Surrogate-model predictions

ML-predicted r2SCAN+rVV10 run on L12 NbIr₃ (110)/β-ZrMo₂O₈ (001) (remark: this method failed a lab check: work of separation) finished: interfacial work of separation = 2.2 J/m2
ML-predicted r2SCAN+rVV10 run on cubic ZrRu (111)/α-Ga (111) finished: interfacial work of separation = 4.2 J/m2
ML-predicted r2SCAN+rVV10 run on W5Si3-type Mo₅Si₃ (101) covered by Os (0001) (remark: this method has passed no lab check, and failed one on pairs that react) finished: interfacial work of separation = 5.3 J/m2
ML-predicted r2SCAN+rVV10 run on tetragonal CoSn₂ (110)/hexagonal TiB₂ (0001) finished: interfacial work of separation = 3.7 J/m2
ML-predicted r2SCAN+rVV10 run on cubic GeTe (100)/tetragonal Rb₂HgO₂ (001) finished: interfacial work of separation = 0.2 J/m2
ML-predicted r2SCAN+rVV10 run on monoclinic Pd₇Se₂ (101̄)/fcc Pb (100) finished: interfacial work of separation = 2 J/m2
ML-predicted r2SCAN+rVV10 run on hexagonal LaCu₂ (0001)/tetragonal RbAlF₄ (001) (remark: this method failed a lab check: work of separation) finished: interfacial work of separation = 0.2 J/m2
ML-predicted r2SCAN+rVV10 run on Fm-3m ScSe(100) on Pm-3m MgAu(111) finished: interfacial work of separation = 1.2 J/m2